Values estimated by a neural network for known or invented materials (not simulated directly):

Calculations on Fe2Cr2Ge3(31-1) surface (space group C2/m) with ML-RPBE yield an adsorption energy of N by RPBE of -0.2 eV.

With ML-r2SCAN with HSE06 band edges, we obtain for Ni3B on InP(001) (remark: this method failed a lab check) an electron barrier of 0.4 eV.

Calculations on Sc6AsS4 (space group Cmcm) with ML-r2SCAN (remark: without LO-TO splitting) yield a highest zone-center phonon frequency of 370 cm-1.

Calculations on P63/mcm Y5Si3(10-10) on P-6m2 ZrTe(10-10) with ML-r2SCAN+rVV10 (remark: this method failed a lab check) yield a work of separation of 1.6 J/m².